These calculated values have been blurred a little, so none is exact

At the approximate DFT-r2SCAN level, vacancy-assisted diffusion of substitutional aluminum on lanthanum sites in lanthana in #164 (hexagonal, charge state -3) (remark: The lowest form's or the saddle's largest moves, in the smaller cell and then in HSE06, add up to over 0.8 Å, so HSE06's value is less sure) shows a migration energy in the (0 0 1) plane of 1.42 eV.
At the approximate DFT-HSE06 level, yttrium on the germanium site paired with silicon on the germanium site (Y_Ge–Si_Ge) in alpha-quartz germania (remark: Si_Ge–Y_Ge can rearrange into a lower defect; the host may rearrange around Si_Ge–Y_Ge(+2); Y_Ge can rearrange into a lower defect; the host may rearrange around Y_Ge(+2); a lower state of Y_Ge(+2) may be missing) shows a complex binding energy for Fermi level at the host's own trapped hole's level (positive = bound) of 0.01 eV.
At the approximate DFT-HSE06 level, Re on W's site next to a vacancy of W in 2H-WSe2 in P63/mmc (remark: the donor level of Re_W is probably too deep) shows a complex binding energy for Re_W^+1 + V_W^-1 ⇌ (Re_W–V_W)^0 (positive = bound) of 0.99 eV.
At the approximate DFT-HSE06 level, vacancy-assisted diffusion of substitutional sulfur on nitrogen sites in silicon nitride in #176 (β-phase, charge state +2) shows a 3D migration barrier of 5.23 eV.
According to approximate DFT-HSE06, a selenium vacancy paired with chlorine on the selenium site (V_Se–Cl_Se) in zinc-blende ZnSe (remark: the host may rearrange around Cl_Se–v_Se(+1)) has a complex binding energy for Cl_Se^+1 + V_Se^0 ⇌ (Cl_Se–V_Se)^+1 (positive = bound) of 0.47 eV.
According to approximate DFT-r2SCAN, vacancy-assisted diffusion of substitutional nickel on tantalum sites in tantalum metal in #229 (bcc) has a 3D migration barrier of 1.67 eV.
According to approximate DFT-HSE06, an oxygen vacancy paired with tin on the hafnium site (V_O–Sn_Hf) in m-hafnia has a complex binding energy for Sn_Hf^-1 + V_O^0 ⇌ (Sn_Hf–V_O)^-1 (positive = bound) of 2.44 eV.
At the approximate DFT-HSE06 level, Cl on O's site next to F on O's site in monoclinic ZrO2 in P21/c shows a charge-state transition level (0/−2) referenced to the VBM of 5.31 eV.
At the approximate DFT-HSE06 level, an indium vacancy paired with silicon on the indium site (V_In–Si_In) in CuAu-I ordered In0.5Ga0.5As in #115 (an ordered alloy) (remark: v_In can rearrange into a lower defect) shows a complex binding energy for Si_In^+1 + V_In^-2 + e⁻ ⇌ (Si_In–V_In)^-2 (positive = bound) of 0.3 eV.
At the approximate DFT-HSE06 level, a hydrogen interstitial defect paired with a zirconium vacancy (H_i–V_Zr) in zircon-type ZrSiO4 (remark: v_Zr(-4) may not be converged) shows a complex binding energy for E_F at midgap (positive = bound) of 3 eV.
At the approximate DFT-HSE06 level, an oxygen vacancy paired with tantalum on the hafnium site (V_O–Ta_Hf) in ordered Hf0.5Zr0.5O2 in #7 (an ordered alloy) shows a complex binding energy for Ta_Hf^0 + V_O^0 ⇌ (Ta_Hf–V_O)^0 (positive = bound) of 0.96 eV.
At the approximate DFT-HSE06 level, Li on Ga's site next to a vacancy of N in wurtzite GaN in P63mc shows a complex binding energy for Li_Ga^-2 + V_N^+1 ⇌ (Li_Ga–V_N)^-1 (positive = bound) of 2.23 eV.
At the approximate DFT-HSE06 level, B on N's site next to Be on B's site in h-BN in P63/mmc shows a complex binding energy for neutral defects (positive = bound) of 2.33 eV.
At the approximate DFT-r2SCAN level, Hf_i diffusion in titania in #136 (rutile, charge state +4) (remark: In r2SCAN a form with the displaced host atom further from the guest, or the host further rearranged, lies up to 0.6 eV below the lowest compact form) shows a migration energy barrier along the [0 0 1] direction of 1.22 eV.
At the approximate DFT-r2SCAN level, S migration by the vacancy mechanism in Si2N2O in Cmc21 (orthorhombic, on N's site, paired with a vacancy of N, charge +2) (remark: At the highest saddle the closed shell isn't the lowest electronic state) shows a migration energy barrier along the [0 0 1] direction of 4.8 eV.
At the approximate DFT-r2SCAN level, S_i diffusion in aluminum nitride in #186 (wurtzite, charge state -2) (remark: r2SCAN's barrier changed by +0.35 eV from the smaller supercell to the larger, so it may not be converged in the cell's size) shows a migration energy in the (0 0 1) plane of 0.88 eV.
According to approximate DFT-r2SCAN, Mo_i diffusion in stannic oxide in #136 (rutile, charge state +3, unpaired electrons: 3) (remark: At the lowest form or the saddle a carrier is only weakly bound, and spreads over much of the supercell; If the spin changes on the way, to 1 unpaired electrons, the barrier in r2SCAN could be as low as 1.38 eV; If the spin changes on the way, to 1 unpaired electrons, the barrier in HSE06 could be as low as 1.51 eV) has a migration energy barrier along the [1 0 0] direction of 1.31 eV.
According to approximate DFT-r2SCAN, Li migration by the vacancy mechanism in MgO in Fm-3m (rock-salt, on Mg's site, paired with a vacancy of Mg, charge -3) (remark: The guest and the vacancy have formal charges of one sign, so they may repel, and be kept together only by the definition) has a 3D migration barrier of 1.24 eV.
At the approximate DFT-HSE06 level, silicon on the gallium site paired with silicon on the arsenic site (Si_Ga–Si_As) in zinc-blende gallium(III) arsenide shows a complex binding energy for neutral defects (positive = bound) of 1.82 eV.
According to approximate DFT-HSE06, an antimony vacancy paired with beryllium on the gallium site (V_Sb–Be_Ga) in zinc-blende gallium antimonide (remark: v_Sb can rearrange into a lower defect) has a complex binding energy for neutral defects (positive = bound) of 1.07 eV.
According to approximate DFT-HSE06, yttrium on the aluminum site paired with carbon on the aluminum site (Y_Al–C_Al) in alpha-aluminum oxide has a complex binding energy for C_Al^+2 + Y_Al^0 ⇌ (C_Al–Y_Al)^+2 (positive = bound) of 0.99 eV.
According to approximate DFT-HSE06, an oxygen vacancy paired with an aluminum vacancy (V_O–V_Al) in rhombohedral LAO in #167 (remark: the host may rearrange around v_Al–v_O(+2)) has a complex binding energy for V_Al^0 + V_O^+2 ⇌ (V_Al–V_O)^+2 (positive = bound) of 1.77 eV.
At the approximate DFT-HSE06 level, Ti on Hf's site next to a vacancy of Si in HfSiO4 in I41/amd (remark: Ti_Hf–v_Si(-4) may not be converged; Ti_Hf–v_Si can rearrange into a lower defect; v_Si(-4) may not be converged; v_Si can rearrange into a lower defect) shows a complex binding energy for Ti_Hf^0 + V_Si^-4 ⇌ (Ti_Hf–V_Si)^-4 (positive = bound) of 1.2 eV.
According to approximate DFT-HSE06, silicon on the gallium site paired with fluorine on the oxygen site (Si_Ga–F_O) in IGZO in #10 (an ordered alloy) has a complex binding energy for E_F at the VBM (positive = bound) of -0.3 eV.